Q: What does ML-r2SCAN give for tetragonal Ba3RhIn11 (space group P4/mmm)?
A: The bulk modulus is 42.0 GPa.

Q: What does ML-r²SCAN+rVV10 give for monoclinic CsTl2AtF2 (space group P2_1/m)?
A: The bulk modulus is 16.8 GPa.

Q: What does ML-r²SCAN+U give for rhombohedral Ba7Sr2Mn3V2O20 (space group R-3m)?
A: The bulk modulus is 92 GPa.

Q: What does ML-r²SCAN+rVV10 give for monoclinic TlFeO2(OH)2 (space group C2/m)?
A: The bulk modulus is 97 GPa.

Task: estimate the ML-r2SCAN result for NiCuSb4 (space group C2/m).
Answer: bulk modulus 76 GPa

Task: estimate the ML-r2SCAN result for ScTi3Zn4 (space group P4/mmm).
Answer: bulk modulus 108 GPa

Q: What does ML-r2SCAN give for alpha-ThNi2P2?
A: The bulk modulus is 160 GPa.

Q: What does ML-r2SCAN give for orthorhombic ZrPd2Mg2 (space group Cmcm)?
A: The bulk modulus is 100 GPa.

Q: What does ML-r2SCAN give for tetragonal Ba4GeP (space group I4_1/amd)?
A: The bulk modulus is 24.5 GPa.

Q: What does ML-r²SCAN+rVV10 give for rhombohedral HfRhS (space group R-3c)?
A: The bulk modulus is 147 GPa.

Q: What does ML-r2SCAN give for cubic Zr4AlPt3 (space group Pm-3n)?
A: The bulk modulus is 157 GPa.

Q: What does ML-r2SCAN give for rhombohedral NaLi3MnH6 (space group R-3m)?
A: The bulk modulus is 37.2 GPa.

Task: estimate the ML-r2SCAN result for triclinic Sr16HfSi7O32 (space group P1).
Answer: bulk modulus 90 GPa

Q: What does ML-r2SCAN give for tetragonal Y2ZnNi4Ag3 (space group I4/mmm)?
A: The bulk modulus is 111 GPa.

Q: What does ML-PBEsol give for triclinic Sr2MgAlN3 (space group P1)?
A: The bulk modulus is 92 GPa.

Task: estimate the ML-r2SCAN result for monoclinic Ag7Hg(PO4)(SeO4)Te2 (space group P2_1).
Answer: bulk modulus 47.0 GPa